# Approximate values from a learned model

* tetragonal Li1 Mo1 Zr6 in I4/mmm: ML-DFT (r2SCAN) daylight through a 10 nm film 21 %
* rhombohedral Pt1 Si3 V12 in R-3c: ML-DFT (r2SCAN) largest spin moment within a sphere 0.3 μB
* tetragonal Ag1 Cl2 F2 Li2 Na1 in I-42d: ML-DFT (r2SCAN) zero point energy 40 meV/atom
* La3PtPd2 in Cmmm: ML-DFT (r2SCAN) lowest plasma frequency 4.6 eV
* Ti2Te in Fd-3m, neutral Te vacancy: ML-DFT (r2SCAN) change of the net moment by a vacancy 0.01 μB
* trigonal C3 Hf2 Ti1 in P-3m1: ML-DFT (r2SCAN) interband ε2 (3 eV) 12
* tetragonal As4 Ba15 O38 V10 in P4/nmm: ML-DFT (r2SCAN) elastic constant (C66) 53 GPa
* tetragonal Ca1 Zn4 in I4/mmm: ML-DFT (r2SCAN) interband ε2 (1.5 eV) 18